# ML estimates (not simulated directly)

1. a-Al–Li–Sr–Hf–O–N (15 at.% Al, 13.5 at.% Li, 12.5 at.% Sr, 9 at.% Hf, 30.5 at.% O and 19.5 at.% N): ML-r²SCAN (remark: a learned potential made the glass) static dielectric constant ε0 12.8
2. a-GeSiTe (atomic ratio Ge:Si:Te = 21:28:51): ML-r²SCAN (remark: a learned potential made the glass) static dielectric constant ε0 15.9
3. amorphous Ti82Sc18 oxide: ML-r²SCAN (remark: a learned potential made the glass) static dielectric constant ε0 29.7
4. a-La–Ti–Al–O (24.9 at.% La, 11.3 at.% Ti, 1.5 at.% Al and 62.3 at.% O): ML-r²SCAN (remark: a learned potential made the glass) static dielectric constant ε0 24.0
5. a-Al–Hf–O–N (28.4 at.% Al, 10.5 at.% Hf, 56.2 at.% O and 4.9 at.% N): ML-r²SCAN (remark: a learned potential made the glass) static dielectric constant ε0 11.8
6. amorphous Zr81Hf14La5 oxide: ML-r²SCAN (remark: a learned potential made the glass) static dielectric constant ε0 23.6
7. a-GeSiSe (atomic ratio Ge:Si:Se = 43:21:36): ML-r²SCAN (remark: a learned potential made the glass) static dielectric constant ε0 15.3
8. amorphous S35Ge33Ga32 oxide: ML-r²SCAN (remark: a learned potential made the glass) static dielectric constant ε0 6.40